# Estimates from a network trained on simulations for known or invented materials

With ML-DFT-r2SCAN, we obtain for Al₅BaNiP in P4/n a characteristic Debye temperature Θ of 433 K.

With ML-DFT-r2SCAN, we obtain for Ti3Co2Re9W18 in P-3m1 a spin polarization P of the electric current of -11 %.

With ML-DFT-r2SCAN, we obtain for DyMn4Al2Zn6 in P-3m1 a solar absorptance of an opaque sample of 38.9 %.

With ML-r2SCAN+U, we obtain for Co₂HfO₈W in Cmmm an energy separation to the next conduction band of the same spin of 0.26 eV.